A machine-learned model estimated all of the following values to approximate the stated functional; they are not calculations or measurements. Some random noise has been added.

Applied to Mg(0001) on MgO(001) with boron at a dose of 6.2e14 cm^-2 between them (remark: not checked against measurements), ML-estimated r²SCAN gives the work of adhesion (energy per area to part the interface into relaxed surfaces, leaving the impurity where the energy is lower) as about 0.2 J/m².
Modelling the chlorine–oxygen complex (Cl$_{i}$–O$_{Ge}$) in diamond-cubic Ge with ML-estimated HSE06, one finds that the pair binding energy for neutral pair from neutral constituents (positive if bound) is 2.4 eV.
The value we adopt for the ML-estimated r2SCAN+rVV10 relaxed film-substrate work of separation of the Ta(110)/CaF$_{2}$(111) interface with an amount of fluorine equivalent to 0.62 ML (remark: this method failed a lab check: a work of adhesion's change between two substrates) is 0.5 J/m².
Modelling the complex formed by Zr at an interstitial site and Cl at an interstitial site in diamond cubic Si (Fd3̄m) with ML-estimated HSE06, one finds that the binding energy (positive if they attract) (between neutral defects) is 1.07 eV.
The entry for an extra boron atom between lattice sites at the interface between Y$_{2}$In and Si(001) (remark: an idealized interface) records the ML-estimated r²SCAN interface segregation energy (lowest-energy interface site minus semiconductor bulk site) as -2.94 eV.
For reference, the ML-estimated HSE06 binding energy for neutral pair from neutral constituents (energy cost of separating the pair) for Sc_Ge–Sb_Si in zincblende Si0.5Ge0.5 (No. 216, ordered alloy structure) is about 1.89 eV.
ML-estimated r²SCAN relaxed adhesion energy (work per area to split the interface, minimized over which surface keeps the impurity) for Al(001) deposited over a sheet density of 3.2e14 magnesium atoms per cm² on Al-terminated AlB$_{2}$(0001) (remark: not checked against measurements): 1.9 J/m².
Turning to interstitial O next to interstitial Zn in diamond-cubic Ge (Fd-3m), the ML-estimated HSE06 Eb (neutral pair from neutral constituents, energy released on pairing) amounts to 1.09 eV.
